{"formula": "KTaO3/SrZr0.25Sn0.75O3 on SrZr0.75Sn0.25O3(001)", "xc": "an ML model of a dielectric-dependent hybrid + SOC", "remark": "this method failed a lab check", "valence-band edge of KTaO3 above that of SrZr0.25Sn0.75O3 [eV]": 0.6}
{"formula": "amorphous 60Al2O3-30.5Y2O3-9.5TiO2 (mol%)", "xc": "ML-r2SCAN meta-GGA", "remark": "a learned potential made the glass", "static k value": 12}
{"formula": "PdPtAgSb", "sg": "P-4m2", "xc": "ML-r2SCAN meta-GGA", "ωp [eV]": 6.0}
{"formula": "Ag2Mg2Nb5Ir5Zn4Ga2", "sg": "Imm2", "case": "(100) facet", "xc": "ML-r2SCAN meta-GGA", "WF [eV]": 4.3}
{"formula": "bilayer ReSeO", "xc": "ML-r²SCAN+rVV10", "remark": "this method failed a lab check", "W_sep [J m⁻²]": 0.34}
{"formula": "amorphous 38.9La2O3-56.9SiO2-4.2TiO2 (mol%)", "xc": "an ML model of a learned potential", "mass per unit volume [g/cc]": 4.9}
{"formula": "TaNi5", "sg": "C2", "case": "(10-1) facet", "xc": "ML-r2SCAN meta-GGA", "E_surf [J m⁻²]": 2.6}
{"formula": "SbF2", "sg": "Pmmn", "xc": "ML-r²SCAN+U+rVV10", "enthalpy of formation [eV per atom]": -2.0}
{"formula": "monolayer molybdenum disulfide in contact with zirconium silicon sulfide", "xc": "ML-r²SCAN+rVV10", "energy per unit area to separate the interface into unrelaxed slabs [J m⁻²]": 0.3}
{"formula": "Mg2CdSe3", "sg": "Fdd2", "case": "Mg vacancy (Va_Mg) diffusion, ion charge: 2, path: the easiest", "xc": "ML-r²SCAN on a learned potential's paths", "migration energy barrier [eV]": 0.8}
{"formula": "Bi2BeO4", "sg": "I4cm", "case": "(211) facet, from the bulk band edges", "xc": "ML-HSE06 hybrid DFT", "VBM depth below vacuum [eV]": 6.1}
{"formula": "Ba2CuTe3", "sg": "P1", "case": "(12-1) surface", "xc": "an ML model of the study of adsorption in HSE06+D4 (starting from r²SCAN+rVV10's structures)", "E_ads(H) from HSE06+D4 [eV]": 0.0}